Surrogate-model predictions

ML-estimated HSE06 gives W on Hf's site next to interstitial Cu in monoclinic HfO2 (remark: shallow levels aren't counted) a E(+2/+1) − E_VBM of 3.24 eV.